GaN/a-Sn<sub>0.9</sub>Ti<sub>0.1</sub>O<sub>1.22</sub>N<sub>0.52</sub> interface; ML-r²SCAN with hybrid band edges (remark: a learned potential made the glass; this method failed a lab check); CBO (Sn<sub>0.9</sub>Ti<sub>0.1</sub>O<sub>1.22</sub>N<sub>0.52</sub> relative to GaN) -0.60 eV
amorphous 62.6HfO<sub>2</sub>·27.5ZrO<sub>2</sub>·9.9Y<sub>2</sub>O<sub>3</sub>; ML-r²SCAN+rVV10 (remark: a learned potential made the glass); energy of formation ΔE<sub>f</sub> -3.75 eV/atom